Estimated by a model fitted to DFT

We ran ML-predicted r2SCAN+rVV10 on a MgB$_{9}$N(0001)/Mg$_{2}$PN$_{3}$(100) junction and found that its interface separation energy is 1.4 J m⁻². When P63/mmc TlInS2(0001) on R3m InSe(0001) is calculated with ML-predicted r2SCAN+rVV10, the interface separation energy is 0.2 J m⁻². When Rh(111) on LaInO3(010) (orthorhombic perovskite structure) is calculated with ML-predicted r2SCAN+rVV10 (remark: this method failed a lab check: a work of adhesion's change between two substrates), the work of interfacial separation per unit area is 2.2 J m⁻². When a Pd$_{4}$S(001)/IrF$_{3}$(10$\bar{1}$4) junction is calculated with ML-predicted r2SCAN+rVV10 (remark: this method failed a lab check: work of separation), the interface separation energy is 2.2 J m⁻². When CoAl(110) on a Zr-terminated SrZrO$_{3}$(010) substrate is calculated with ML-predicted r2SCAN+rVV10 (remark: this method failed a lab check: a work of adhesion's change between two substrates), the work of interfacial separation per unit area is 1.3 J m⁻². We ran ML-predicted r2SCAN+rVV10 on an AlTi$_{4}$N$_{3}$(0001)/LaNi$_{2}$(110) junction and found that its interface separation energy is 3.9 J m⁻². We ran ML-predicted r2SCAN+rVV10 on P63/mmc C(0001) on Pm-3m Ti3AlN(100) and found that its interface separation energy is 0.8 J m⁻². We ran ML-predicted r2SCAN+rVV10 on a Co$_{2}$Si(101)/Ir$_{3}$Si$_{4}$(100) junction and found that its interface separation energy is 4.1 J m⁻². We ran ML-predicted r2SCAN+rVV10 on a Nb$_{2}$AlC(0001)/BaMoO$_{3}$(110) junction and found that its interface separation energy is 2.8 J m⁻². When a CsCuO(110)/ZnGa$_{2}$O$_{4}$(111) junction is calculated with ML-predicted r2SCAN+rVV10, the interface separation energy is 1.7 J m⁻². When a TiIr$_{3}$(111)/SrMg$_{2}$N$_{2}$(0001) junction is calculated with ML-predicted r2SCAN+rVV10 (remark: this method failed a lab check: work of separation), the interface separation energy is 1.9 J m⁻². We ran ML-predicted r2SCAN+rVV10 on a PtP$_{2}$(100)/Mg$_{2}$Sn(111) junction and found that its interface separation energy is 1.3 J m⁻². When Fmmm Cs2P3(111) on I-42d AgInS2(101) is calculated with ML-predicted r2SCAN+rVV10, the interface separation energy is 0.5 J m⁻². When a LaSe(100)/V(100) junction is calculated with ML-predicted r2SCAN+rVV10, the interface separation energy is 1.9 J m⁻². We ran ML-predicted r2SCAN+rVV10 on a B(10$\bar{1}$1)/AgCoO$_{2}$(0001) junction and found that its interface separation energy is 2.2 J m⁻². We ran ML-predicted r2SCAN+rVV10 on a TaRu(101)/BaPd(010) junction and found that its interface separation energy is 2 J m⁻².